Neural-network predictions:

* Ag(001)/BeO(10−10) (wurtzite type): ML-r²SCAN+rVV10 (remark: this method failed a lab check) Young contact angle θ_Y 125 degrees
* ScIr4MnGa2 (space group P4_332, #212): ML-r2SCAN meta-GGA elastic anisotropy index Aᵁ 0.243